# Values estimated by a neural network for materials that may not exist (not first-principles results)

With ML-r²SCAN with HSE06 band edges, we obtain for the point defect H_i in AgCu2AsS4 (#121) (growth conditions giving the lowest defect formation energy) (remark: further charges may be stable) a formation energy with Fermi level in mid gap of 1.48 eV.

Calculations on the CePd2Al2 (112) surface (#129) with ML-RPBE yield an adsorption energy of O by RPBE of -2.16 eV.

Calculations on Hf4Mg5Ti12Zn8In15 (P-43m) with ML-r2SCAN meta-GGA yield a plasma frequency of 1.53 eV.

With ML-r²SCAN+rVV10, we obtain for Pb5V4Si2Se13 (#1) a formation energy of -0.71 eV/atom.